Estimates for ideal, clean interfaces

B2 ThTe(110)/rhombohedral InSe(0001) / surrogate r2SCAN+rVV10 (remark: this method failed a lab check: work of separation) / work of separation: 0.68 J/m²
orthorhombic La2TiO5(001)/orthorhombic Cs2Se3(010) / surrogate r2SCAN+rVV10 / work of separation: 0.6 J/m²
cubic CaO(100)/rhombohedral InSe(0001) / surrogate r2SCAN+rVV10 / work of separation: 0.37 J/m²
Fm-3m Co(111) on I4/mmm Pa(101) / surrogate r2SCAN+rVV10 / work of separation: 5.07 J/m²